Surrogate-model predictions

estimated r2SCAN+rVV10 gives ZnIn2Se4(001) (I-4) on top of Ca3WO6(001) (P21/c) a work of separation of 1.17 J/m².
estimated r2SCAN+rVV10 predicts that NbSi2(0001) (P6222) on top of PaIr3(100) (Pm-3m) has a work of separation of 5.05 J/m².
estimated r2SCAN+rVV10 gives BaTiF6(11-20) (R-3m) on top of RbLaSe2(10-14) (R-3m) a work of separation of 0.3 J/m².
estimated r2SCAN+rVV10 predicts that NbP(001) (I41md) on top of HoRh(110) (Pm-3m) has a work of separation of 3.5 J/m².
estimated r2SCAN+rVV10 gives Fm-3m YSe(100) on Fm-3m ScAs(100) a work of separation of 1.41 J/m².
estimated r2SCAN+rVV10 predicts that W(110) (Im-3m) on top of Sc5Ge3(10-11) (P63/mcm) has a work of separation of 3.21 J/m².
estimated r2SCAN+rVV10 predicts that ZrMo2(111) (Fd-3m) on top of SrAl4O7(100) (C2/c) (remark: this method failed a lab check: work of separation) has a work of separation of 1.88 J/m².
estimated r2SCAN+rVV10 gives MgB2(10-11) (P6/mmm) on top of RuO2(110) (P42/mnm) a work of separation of 3.09 J/m².
estimated r2SCAN+rVV10 predicts that Y2C(0001) (R-3m) on top of VIr3(111) (Pm-3m) has a work of separation of 3.87 J/m².
estimated r2SCAN+rVV10 gives KF(100) (Fm-3m) on top of Ga2Se3(010) (Cc) a work of separation of 0.41 J/m².
estimated r2SCAN+rVV10 predicts that Fe(110) (Im-3m) on top of Y3Ge5(001) (Fdd2) has a work of separation of 2.88 J/m².
estimated r2SCAN+rVV10 predicts that LaSn3(100) (Pm-3m) on top of RuGe(110) (P213) (remark: this method failed a lab check: work of separation) has a work of separation of 2.13 J/m².
estimated r2SCAN+rVV10 predicts that Hf2Si(211) (I4/mcm) on top of Pd7Se4(110) (P21212) has a work of separation of 3.6 J/m².
estimated r2SCAN+rVV10 predicts that Mo(110) (Im-3m) on top of AuSn(10-10) (P63/mmc) has a work of separation of 2.85 J/m².
estimated r2SCAN+rVV10 predicts that P6/mmm LaCu2(10-10) on P-4m2 AlInP2(100) [zincblende (110)] (remark: this method failed a lab check: work of separation) has a work of separation of 1.99 J/m².
estimated r2SCAN+rVV10 gives Ta(110) (Im-3m) on top of ThRh3(100) (Pm-3m) a work of separation of 5.69 J/m².
estimated r2SCAN+rVV10 predicts that NbTe2(10-1) (C2/m) on top of W(110) (Im-3m) has a work of separation of 2.03 J/m².
estimated r2SCAN+rVV10 gives PtSn(10-10) (P63/mmc) on top of NbTe4(100) (P4/mcc) a work of separation of 0.73 J/m².
estimated r2SCAN+rVV10 gives Zr2Ni(110) (I4/mcm) on top of TbHg(100) (Pm-3m) a work of separation of 3.12 J/m².
estimated r2SCAN+rVV10 gives I4/mmm NbGa3(001) on P63/mmc Mg(10-10) a work of separation of 2.1 J/m².
estimated r2SCAN+rVV10 gives Cu3Al(100) (Pmmn) on top of YAg(100) (Pm-3m) a work of separation of 2.84 J/m².
estimated r2SCAN+rVV10 gives MoB(001) (I41/amd) on top of Sr2Nb5O9(001) (P4/mmm) a work of separation of 1.68 J/m².
estimated r2SCAN+rVV10 gives As(0001) (R-3m) on top of RhSi(100) (P213) a work of separation of 1.14 J/m².
estimated r2SCAN+rVV10 predicts that C2/m TaAs2(20-1) on I4/mmm VNi3(001) has a work of separation of 3.62 J/m².